Values estimated by a neural network for known or invented materials:

[ML-r2SCAN meta-GGA] Mg2ZnP2 in P3m1: isotopically pure average lattice thermal conductivity at room temperature (r2SCAN, BTE) = 2.27 W/(m K)
[ML-r2SCAN meta-GGA] HgBe2Zn2Se5 in I-4m2: isotopically pure average lattice thermal conductivity at room temperature (r2SCAN, BTE) = 3.7 W/(m K)
[ML-r²SCAN+rVV10] AgCuZnSnTe4 in I-4, at 300 kelvin: isotopically pure lattice thermal conductivity = 3.4 W/(m K)
[ML-r²SCAN+rVV10] Cs2CuAuH6 in I4/mmm, at 300 kelvin: isotopically pure lattice thermal conductivity = 1.46 W/(m K)
[ML-r²SCAN+rVV10] RbGaSeS in R3m, at 300 K: isotopically pure lattice thermal conductivity = 2.30 W/(m K)
[ML-r²SCAN+rVV10] KRb3Ta2Cu2Se8 in Fddd, at 300 kelvin: isotopically pure lattice thermal conductivity = 0.45 W/(m K)
[ML-r2SCAN meta-GGA] LiTa3O8 in P1: isotopically pure average lattice thermal conductivity at room temperature (r2SCAN, BTE) = 4.2 W/(m K)
[ML-r2SCAN meta-GGA] CaAl(BO3)F2 in P-62c: isotopically pure average lattice thermal conductivity at room temperature (r2SCAN, BTE) = 2.20 W/(m K)
[ML-r2SCAN meta-GGA] Ca9Y2O12 in C2/m, temperature: 300: isotopically pure average lattice thermal conductivity at room temperature (r2SCAN, BTE) = 8.9 W/(m K)
[ML-r2SCAN meta-GGA] Ac(SO3)Br in Pnma, at 300 K: isotopically pure lattice thermal conductivity = 1.19 W/(m K)
[ML-r2SCAN meta-GGA] NH4In4IBr4 in P21/m, at 300 kelvin: isotopically pure lattice thermal conductivity = 0.60 W/(m K)
[ML-r2SCAN meta-GGA] Ba7RaNi16O24 in P213, at 300 kelvin: isotopically pure lattice thermal conductivity = 1.61 W/(m K)